Output of a DFT surrogate for known or invented materials (not first-principles results).

ML-HSE06 run on VAlGeO6 [P42nm] finished: predicted bandgap = 2.1 eV